Output of a DFT surrogate for real and hypothetical materials

With ML-r2SCAN shifted to the HSE06 gap, we obtain for orthorhombic BiCuS$_4$Zr (No. 74) an efficiency of an ideal solar cell 0.5 μm thick by direct absorption of 22.9 %. Calculations on trigonal Cs$_4$F$_{13}$LaPo (No. 164) with ML-r2SCAN shifted to the HSE06 gap yield an efficiency of an ideal solar cell 0.5 μm thick by direct absorption of 0.3 %. Calculations on Cs2Rb4Pa3Be3Te12 (P-3m1) with ML-r2SCAN+rVV10 shifted to the HSE06 gap yield an efficiency of an ideal solar cell 0.5 μm thick by direct absorption of 10.2 %. With ML-r2SCAN+U shifted to the HSE06 gap, we obtain for triclinic O$_7$P$_2$Ti (No. 2) an efficiency of an ideal solar cell 0.5 μm thick by direct absorption of 0.0 %. With ML-r2SCAN+rVV10 shifted to the HSE06 gap, we obtain for FrK2Sb3 (P-1) an efficiency of an ideal solar cell 0.5 μm thick by direct absorption of 27.7 %. Calculations on monoclinic Mg$_2$O$_6$Rb$_2$U (No. 12) with ML-r2SCAN shifted to the HSE06 gap yield an efficiency of an ideal solar cell 0.5 μm thick by direct absorption of 0.0 %. With ML-r2SCAN+rVV10 shifted to the HSE06 gap, we obtain for monoclinic CeK$_3$S$_{12}$SnY$_2$Zn$_5$ (No. 12) an efficiency of an ideal solar cell 0.5 μm thick by direct absorption of 2.8 %. Calculations on monoclinic Cl$_8$Rb$_2$Th (No. 12) with ML-r2SCAN+rVV10 shifted to the HSE06 gap yield an efficiency of an ideal solar cell 0.5 μm thick by direct absorption of 0.0 %. With ML-r2SCAN+U shifted to the HSE06 gap, we obtain for tetragonal Cl$_7$Ni$_2$Rb$_3$ (No. 139) an efficiency of an ideal solar cell 0.5 μm thick by direct absorption of 0.0 %. With ML-r2SCAN+rVV10 shifted to the HSE06 gap, we obtain for triclinic BrCdClH$_6$O$_3$P$_6$ (No. 2) an efficiency of an ideal solar cell 0.5 μm thick by direct absorption of 0.1 %. Calculations on rhombohedral C$_{17}$H$_{14}$Mo$_4$S (No. 160) with ML-r2SCAN+rVV10 shifted to the HSE06 gap yield an efficiency of an ideal solar cell 0.5 μm thick by direct absorption of 15.5 %. With ML-r2SCAN shifted to the HSE06 gap, we obtain for KTcO4 (I41/a) an efficiency of an ideal solar cell 0.5 μm thick by direct absorption of 0.0 %. Calculations on triclinic Cl$_6$H$_{26}$Si$_{46}$ (No. 2) with ML-r2SCAN+rVV10 shifted to the HSE06 gap yield an efficiency of an ideal solar cell 0.5 μm thick by direct absorption of 12.7 %. With ML-r2SCAN+rVV10 shifted to the HSE06 gap, we obtain for monoclinic CdI$_4$Sr (No. 12) an efficiency of an ideal solar cell 0.5 μm thick by direct absorption of 1.2 %. Calculations on hexagonal CuLiO$_4$Sc$_2$ (No. 187) with ML-r2SCAN shifted to the HSE06 gap yield an efficiency of an ideal solar cell 0.5 μm thick by direct absorption of 0.0 %. Calculations on Ra5As2O2 (Fmmm) with ML-r2SCAN+rVV10 shifted to the HSE06 gap yield an efficiency of an ideal solar cell 0.5 μm thick by direct absorption of 27.2 %.